Neural-network predictions:

| formula | symmetry | case | theory | remark | result |
|---|---|---|---|---|---|
| Hf2Au on InGaAs2(001) | - | - | ML-r2SCAN with HSE06 band edges | this method failed a lab check | Ec − EF at the interface -0.2 eV |
| Li2BaMg4 | Amm2 | - | ML-HSE | - | estimated Eg 0.0 eV |
| β-Al1.25In0.5Ga0.25O3/β-(AlxGa1−x)2O3 (x = 0.625) heterojunction grown on β-Al0.75In0.5Ga0.75O3(−201) | - | - | an ML model of a dielectric-dependent hybrid with spin–orbit coupling | this method failed a lab check | ΔEv (β-Al1.25In0.5Ga0.25O3 relative to β-Al1.25Ga0.75O3) 0.3 eV |
| B6CrMgNa2P12Re2 | Cmc21 | - | ML-r²SCAN | - | isotropic average of the lattice thermal conductivity tensor at 300 K without isotopic disorder (phonon Boltzmann equation, r2SCAN meta-GGA) 10 W m-1 K-1 |
| Cu2HgSSiTe3 | Cm | interstitial Al atom (Al(i)), under the most favorable growth conditions for the defect | ML-r2SCAN+rVV10 with HSE06 band edges | further charges may be stable | E_form (EF at midgap) 3.0 eV |
| a-Si20Se80 | - | - | ML-r2SCAN+rVV10 | a learned potential made the glass | ρ 3.7 g/cm3 |
| MgMnGaO4 | P4122 | - | ML-r2SCAN+U and HSE06 | - | static k value 10 |
| F6Mn2Zn | R3 | - | ML-r2SCAN+U | - | formation enthalpy -2.8 eV/atom |